The ML-estimated second-order elastic constant C12 associated with YSi$_{1.1}$Sn$_{0.9}$ is 44.2 gigapascals.
Ta$_{0.05}$W$_{0.95}$ has an ML-estimated elastic stiffness constant C12 of 145 GPa at room temperature.